Surrogate-model predictions

formula; space group; case; method; migration barrier [eV]
3C-SiC; #216; vacancy-mediated rhenium diffusion on the silicon sublattice, charge state 0; ML-estimated hybrid DFT (HSE06); 4.83